| formula | space group | method | remark | result |
|---|---|---|---|---|
| non-crystalline Se-As-Ge (20 at.% As and 6 at.% Ge, balance Se) | - | ML-r2SCAN+rVV10 | a learned potential made the glass | Young's modulus 13.3 GPa |
| MgCo2O4 | P2/m | ML-r2SCAN+U | - | estimated band gap 2.26 eV |
| GaP3O6 | No. 36 | ML-r2SCANh | - | estimated band gap 4.56 eV |
| K4(O2)Cl2 | No. 139 | ML-r2SCAN | - | estimated band gap 1.95 eV |